Within ML-HSE06, the (001) Sr2HfS4 surface (space group No. 139) (from the bulk band edges) is found to have an ionization energy of 5.2 eV.